Properties predicted by machine learning for materials that may not exist:

ML-DFT-HSE06 gives Mn3CrSi2Sn2O12 [C2/m] a predicted Eg of 3.11 eV.
ML-DFT-HSE06 gives monoclinic RhNpCl8 [P21/c, No. 14] a predicted Eg of 2.16 eV.